Estimates from a network trained on simulations for possibly hypothetical materials.

In<sub>x</sub>Ga<sub>1−x</sub>P (x = 0.0625)/GaP heterostructure, pseudomorphic on Al<sub>0.25</sub>Ga<sub>0.75</sub>P(001); ML-HSE06 + spin-orbit coupling (remark: this method failed a lab check); valence-band edge of In<sub>0.0625</sub>Ga<sub>0.9375</sub>P above that of GaP 0.02 eV
Rh<sub>2</sub>PbI<sub>2</sub>O<sub>3</sub> (C2/c); ML-hybrid DFT (HSE06); estimated band gap E<sub>g</sub> 1.61 eV
Mg3CoBr8 (R-3m); ML-r2SCAN+U+rVV10; formation enthalpy -1.45 eV per atom
non-crystalline Fe<sub>55</sub>Co<sub>23</sub>B<sub>22</sub> (at.%); ML-DFT (r2SCAN) (remark: a learned potential made the glass); E<sub>form</sub> 0.01 eV per atom
CsAu (110) [Pm-3m] on top of YOF (01-12) [R-3m], coincidence cell 2; ML-r2SCAN+rVV10 with HSE06 band edges; valence-band edge of CsAu above that of YOF 3.46 eV
TmFe2Te4 (P-3m1), (10-12) facet; ML-RPBE; H adsorption energy (RPBE) 0.23 eV
Ca8Pt2Zn (Cm); ML-DFT (r2SCAN); estimated band gap E<sub>g</sub> 0.00 eV
Na3CeBr10O2F16 (I4mm); ML-DFT (r2SCAN); formation enthalpy -1.54 eV per atom
TiO<sub>2</sub> (100) [P4<sub>2</sub>/mnm] with a Co<sub>2</sub>AlSi<sub>2</sub> (01-11) [P-3m1] overlayer, coincidence cell 2; ML-r2SCAN+rVV10 (remark: this method failed a lab check); work of separation 1.07 J/m2
Co<sub>4</sub>Cr<sub>11</sub>(103) surface (P-1); ML-DFT (r2SCAN); work function Φ 4.17 eV
Im-3m Ta(110) on I4/mmm KAgO(110), fit 2; ML-r2SCAN+rVV10 with HSE06 band edges (remark: this method failed a lab check); Schottky barrier to the conduction band 0.52 eV
glassy Ga<sub>29</sub>Ge<sub>22</sub>Te<sub>49</sub> (at.%); ML-DFT (r2SCAN) (remark: a learned potential made the glass); static relative permittivity 18.4
non-crystalline Ta<sub>41</sub>Ni<sub>37</sub>Cu<sub>22</sub> (at.%); ML-DFT (r2SCAN) (remark: a learned potential made the glass); mass density 13.23 g/cc
PbMgCoF<sub>6</sub> (P-31c); ML-hybrid DFT (HSE06); electronic contribution to the dielectric constant 2.40
Ti6CuGa (P4/mmm); ML-DFT (r2SCAN); estimated band gap E<sub>g</sub> 0.00 eV
MoP (0001) [P-6m2] on GaP (110) [F-43m]; ML-r2SCAN+rVV10 with HSE06 band edges (remark: this method failed a lab check); Schottky barrier to the conduction band 1.28 eV
Si/Al<sub>0.8125</sub>Ga<sub>0.1875</sub>As<sub>0.375</sub>P<sub>0.625</sub> heterostructure, pseudomorphic on GaAs(001); ML-HSE06 + spin-orbit coupling (remark: this method failed a lab check); valence-band edge of Si above that of Al<sub>0.8125</sub>Ga<sub>0.1875</sub>As<sub>0.375</sub>P<sub>0.625</sub> 0.49 eV
glassy Al<sub>0.6</sub>Si<sub>0.4</sub>O<sub>1.24</sub>N<sub>0.31</sub>; ML-hybrid DFT (HSE06) (remark: a learned potential made the glass); estimated band gap including tail states 4.51 eV
In<sub>4</sub>MnOS<sub>6</sub> (P6<sub>3</sub>mc); ML-hybrid DFT (HSE06); electronic contribution to the dielectric constant 5.78
BaRhAl<sub>4</sub>(001) surface (Pmma); ML-DFT (r2SCAN); work function Φ 2.02 eV
NaLi<sub>3</sub>Ag<sub>2</sub>Sb<sub>2</sub> (P-4m2); ML-r2SCAN+rVV10; shear elastic modulus 27.3 GPa
Pb<sub>15</sub>IrTe<sub>24</sub> (P1); ML-r2SCAN+rVV10; estimated band gap E<sub>g</sub> 0.00 eV
Zr<sub>2</sub>Ta<sub>2</sub>AlIr (P6<sub>3</sub>/mmc); ML-DFT (r2SCAN); Drude plasma frequency 3.43 eV
InGa<sub>2</sub>As<sub>3</sub> (I-4m2), point defect As<sub>i</sub>; ML-DD-RSH-CAM (remark: further charges may be stable); (+/0) donor level above the valence band 0.71 eV